crystal  space group  system  method  remark  result
Tm3NdO6  Ia-3, no. 206  pair of Nd_Tm and Tm_Nd antisite defects, charge: 0  ML-r2SCAN meta-GGA  -  energy to exchange two nearby atoms 0.00 eV
Sr0.5Pb0.5Zr0.5Sn0.5O3/BaTiO3 heterostructure, pseudomorphic on Ba0.5Ca0.5Hf0.75Ge0.25O3(001)  -  -  an ML model of a dielectric-dependent hybrid + SOC  this method failed a lab check  electron barrier from the first layer into the second -1.46 eV
CaMgAsBr  R-3m, no. 166  -  ML-r2SCAN+rVV10  -  mean electron mass 0.48 m_e
ordered Zr0.5Ti0.5O2  I4_1/amd, no. 141  Ti_Zr defect  ML-DD-RSH-CAM  further charges may be stable  transition level above valence band (0/-1) 4.64 eV
Ba7Pb(BO3)6  R-3, no. 148  -  ML-r2SCAN meta-GGA  -  hole mass 12.9 m_e
Y2Mo3O12  Pbcn  interstitial Y, in the growth that favours it most  ML-r2SCAN with HSE06 band edges  further charges may be stable  formation energy with Fermi level in mid gap 0.93 eV
Ni3GaAl2  P-42m, no. 111  -  ML-r2SCAN meta-GGA  -  shear modulus 70 GPa
Ir4Si5(001) [P2_1/m]/KErTe2(0001) [R-3m] interface, fit 2  -  -  ML-r2SCAN+rVV10  this method failed a lab check  work of separation 0.44 J/m²
Zn0.25Mg0.75S0.4375Te0.5625/ZnTe heterostructure, pseudomorphic on CdTe(110)  -  -  ML-HSE06 + SOC  this method failed a lab check  hole barrier from the first layer into the second -0.67 eV
Y8C3CrTe4  R-3m  -  ML-r2SCAN meta-GGA  -  shear modulus 52 GPa
Ra3IrN3  Cmcm  (130) surface  ML-r2SCAN meta-GGA  -  work function 2.06 eV
Al0.5625In0.4375As/InP0.875As0.125 heterostructure, pseudomorphic on In0.875Al0.125As(110)  -  -  ML-HSE06 + SOC  this method failed a lab check  electron barrier from the first layer into the second -0.25 eV